C₁₂H₁₆CuN₄O₄(010) slab in P2₁/c; ML-RPBE; RPBE-calculated adsorption energy E_ads for CO -0.04 eV